Surrogate-model predictions

| compound | space group | system | functional | result |
|---|---|---|---|---|
| wurtzite ZnO | P63mc | As on the O site paired with Cu in place of one Zn atom | estimated HSE06 | reaction energy gain for As_O(-1) + Cu_Zn(0) → As_O–Cu_Zn(-1) 0.68 eV |
| HfZrO4 | Pc | As on the Hf sublattice immediately neighbouring the Ga_O substitutional defect, an ordered alloy | surrogate HSE06 | binding energy (positive if they attract) (As_Hf(-3) + Ga_O(-2) → As_Hf–Ga_O(-5)) 0.86 eV |
| α-quartz SiO2 | - | C on O's site next to Cd on Si's site | ML-estimated HSE06 | energy lowering upon pairing, C_O(0) + Cd_Si(0) → C_O–Cd_Si(0) 5.35 eV |
| monoclinic ZrO2 | - | P atom occupying a Zr site beside a Nb atom occupying a Zr site | estimated HSE06 | fixed-charge binding energy (q = -1) 0.19 eV |
| bixbyite Sc2O3 | - | Ge occupying one Sc site adjacent to substitutional In on the Sc site | ML-HSE06 | binding energy (attraction positive) for Ge_Sc(-1) + In_Sc(-2) → Ge_Sc–In_Sc(-3) 0.1 eV |
| monoclinic HfO2 | - | Ag_Hf substitution next to Ba substituting for Hf | ML-HSE06 | energy released by the reaction Ag_Hf(-1) + Ba_Hf(-2) → Ag_Hf–Ba_Hf(-3) 0.99 eV |
| corundum (Al2O3) | - | Ge-on-Al substitution in the first coordination shell of a single Be interstitial | surrogate HSE06 | pair binding energy for a Fermi level at the valence band's top -0.89 eV |
| silicon | - | Pd_Si-Ni_i complex | ML-estimated HSE06 | binding energy in the neutral charge state 0.5 eV |
| alpha-quartz GeO2 | P3121 | nearest-neighbor pair of a C atom occupying a Ge site and As at an O site | ML-HSE06 | binding energy of the pair in charge state 0 1.7 eV |
| alpha-GaN | - | boron atom occupying a gallium site beside a B_Ga substitution | ML-predicted HSE06 | stabilization energy of the pair in B_Ga(0) + B_Ga(+1) → B_Ga–B_Ga(+1) 0.51 eV |
| beta-Si3N4 | P63/m | nearest-neighbor pair of a Li_i interstitial and zinc on the silicon site | ML-predicted HSE06 | E_B (neutral) 5.55 eV |
| diamond (C) | - | extra H atom between lattice sites with Pd on the C sublattice as its nearest neighbour | surrogate HSE06 | charge-conserving binding energy for Pd_C(0) + H_i(+1) → Pd_C–H_i(+1) 2.21 eV |
| HfSiO4 | I41/amd | interstitial C beside In at a Si site | surrogate HSE06 | pair binding energy (In_Si(-1) + C_i(-2) → In_Si–C_i(-3)) -0.33 eV |
| tetragonal SnO | - | Cl interstitial adjacent to a vanadium interstitial | surrogate DFT-HSE06 | E_b (neutral pair from neutral constituents, energy cost of separating the pair) 1.3 eV |
| zinc-blende InP | F-43m | As on In's site next to Re on In's site | ML-HSE06 | binding energy (positive if they attract) (As_In(0) + Re_In(+1) → As_In–Re_In(+1)) 0.29 eV |
| zinc-blende GaP | F-43m | Ca on Ga's site next to interstitial vanadium (V, which isn't a vacancy) | surrogate HSE06 | E_bind (EF at the VBM, energy released on pairing) 1.03 eV |